According to ML-r²SCAN+rVV10, amorphous Al55Hf26Ta19 oxide (remark: a learned potential made the glass) has a density of 6.27 g/cc.